Estimates, from a fitted model

For each compound: ML-estimated bulk modulus [gigapascals]; ML-estimated shear modulus [gigapascals]; ML-estimated thermal conductivity [W/(m K)]
Cs3Ba2BrF12 | 25 10.1 0.65
Ba4.95La0.05Si3 | 27 14.5 0.72
CeH7C2SeO8 | 37 15.8 1.75
Ba8Zn3Al6P4O14 | 80 53 2.30
AlSbSe2 | 43 18.6 8.3
Ge4Se | 42 24.9 5.01
Na2WH6SeO10 | 28 13.8 1.09
HfFe2O5 | 180 78 5.9
V2Bi | 90 41.6 4.65
PtS2O8 | 33 23.7 6.3
TeF2 | 26 14.3 1.89
P6_3/mmc Ti2.576Al0.614Y0.75Si0.06 | 90 45.8 2.67
Fm-3m Co0.96Ru0.04 | 190 82 73
bismuth mononitride | 76 50 9.3
ScGaO3 | 200 88 11.5
Ba11P2Ge3O22 | 78 32.9 1.21